| Compound | Space group | System | Theory | Remark | Result |
|---|---|---|---|---|---|
| amorphous C51K26N19Si4 at 3.049 g/cm³ | - | - | ML-r2SCAN+rVV10 | a learned potential made the glass | Young's modulus 217 GPa |
| trigonal HfCaBa2Te6 | P-3m1 | - | ML-r2SCAN meta-GGA | - | formation energy per atom -1.43 eV per atom |
| amorphous Fe63B31Mo6 | - | - | ML-r2SCAN meta-GGA | a learned potential made the glass | mass density (ρ) 7.36 g/cm3 |
| crystalline molybdenum/amorphous zirconia stack | - | - | ML-r2SCAN meta-GGA | a learned potential made the glass; this method failed a lab check | effective gate work function φ_m,eff 3.96 eV |
| Sn2Sb | R-3m | (01-12) surface | ML-r2SCAN meta-GGA | - | vacuum work function 4.30 eV |
| monoclinic Fe2Ca3N4 | C2/c | - | ML-r2SCAN meta-GGA | - | electronic part of the relative permittivity at the r²SCAN level 7.90 |
| largely disordered PbRu/amorphous hafnium oxide stack | - | - | ML-r2SCAN meta-GGA | a learned potential made the glass; this method failed a lab check | effective gate work function φ_m,eff 4.25 eV |
| orthorhombic ScInZnO4 | Cmcm | N_{O} | ML-DD-RSH-CAM | further charges may be stable | transition level ε(+/0) measured from the VBM 1.06 eV |
| trigonal Sn2Tl2Si2O7 | P-3m1 | - | ML-r2SCAN meta-GGA | - | hole mass 2.31 m_0 |
| orthorhombic SnIr2Sr | Pnma | - | ML-r2SCAN meta-GGA | - | formation energy per atom -0.38 eV per atom |
| monoclinic In5Sc3O12 | Cm | - | ML-r2SCAN meta-GGA | - | electronic part of the relative permittivity at the r²SCAN level 4.28 |
| amorphous Si54Ti39Cu7 oxynitride with 46% N | - | - | ML-r2SCAN meta-GGA | a learned potential made the glass | zero-frequency dielectric constant 13.9 |
| monoclinic Sc3ONSe2 | C2/m | N–O antisite pair, charge: 0 | ML-r2SCAN meta-GGA | - | antisite pair formation energy (nearby sites) -0.05 eV |
| monoclinic WTiBa2O6(100) surface | P21/c | from the bulk band edges | ML-HSE06 hybrid DFT | - | ionization potential (IP) 3.35 eV |
| Imma BaAg2(112) on Pm-3m Sr3BiN(110), fit 2 | - | - | ML-r2SCAN+rVV10 with HSE06 band edges | this method failed a lab check | Φ_Bn 0.29 eV |
| non-crystalline germanium-antimony-tellurium-selenium (14 at.% Ge, 8 at.% Sb, 17 at.% Te and 61 at.% Se) | - | - | ML-HSE06 hybrid DFT | a learned potential made the glass | estimated energy gap excluding band tails 1.86 eV |
| amorphous Sn85Si15 oxide | - | - | ML-r2SCAN+rVV10 | a learned potential made the glass | formation energy -1.88 eV per atom |
| monoclinic Bi4Ga2Sr3 | C2/c | - | ML-HSE06 hybrid DFT | - | estimated energy band gap 0.03 eV |
| amorphous Al49Se23S28 | - | - | ML-r2SCAN meta-GGA | a learned potential made the glass | zero-frequency dielectric constant 9.4 |
| Pt(001) on CoSi2(111) (fluorite structure) | - | - | ML-r2SCAN+rVV10 | this method failed a lab check | work of separation W_sep 4.64 J m-2 |
| tetragonal ScAsO4 (scandium orthoarsenate) | I41md | - | ML-r2SCAN meta-GGA | - | mean κ_lat at 300 K with no phonon–isotope scattering (r2SCAN phonon BTE) 7.7 W/m-K |
| Zn4Te3S | Pmn21 | Te on Zn's site | ML-r2SCAN+rVV10 with HSE06 band edges | further charges may be stable | acceptor ionization energy (0/-) 1.42 eV |
| R-3m TlErS2(0001) on C2/m Ga2O3(100) | - | - | ML-r2SCAN+rVV10 | this method failed a lab check | work of separation W_sep 0.20 J m-2 |
| Y3Ni2Al3I12 | Ia-3d | - | ML-r2SCAN meta-GGA | - | formation energy per atom -0.98 eV per atom |